Machine-learning estimates, not calculations

At the ML-HSE06 level, a pair made of Y replacing Ga and a Be interstitial (Y<sub>Ga</sub>–Be<sub>i</sub>) in GaN (gallium nitride) shows a binding energy E<sub>b</sub> (energy cost of separating the pair) for neutral pair from neutral constituents of 0.37 eV.

At the ML-estimated HSE06 level, a pair made of a substitutional Se atom and a substitutional Zn atom (Se<sub>Ge</sub>–Zn<sub>Ge</sub>) in Ge (germanium) shows a binding energy E<sub>b</sub> (energy cost of separating the pair) for (Se<sub>Ge</sub>-Zn<sub>Ge</sub>)[0] formed from Se<sub>Ge</sub>[+2] + Zn<sub>Ge</sub>[−2] of 1.61 eV.

At the ML-estimated HSE06 level, a pair made of Nb replacing Hf and Y replacing Hf (Nb<sub>Hf</sub>–Y<sub>Hf</sub>) in o-hafnia (#29) shows a binding energy E<sub>b</sub> (energy cost of separating the pair) for (Nb<sub>Hf</sub>-Y<sub>Hf</sub>)[−2] formed from Nb<sub>Hf</sub>[−1] + Y<sub>Hf</sub>[−1] of -0.11 eV.

At the surrogate HSE06 level, a pair made of Cl replacing O and Ga replacing In (Cl<sub>O</sub>–Ga<sub>In</sub>) in bixbyite indium(III) oxide (#206) shows a binding energy E<sub>b</sub> (energy cost of separating the pair) for (Cl<sub>O</sub>-Ga<sub>In</sub>)[+1] formed from Cl<sub>O</sub>[+1] + Ga<sub>In</sub>[0] of 0.41 eV.